Machine-learning estimates, not calculations

* film of strontium(001) on hafnium silicate (101): ML-estimated r2SCAN+rVV10 (remark: this method failed a lab check: a work of adhesion's change between two substrates) work of separation W_sep 1.43 J/m²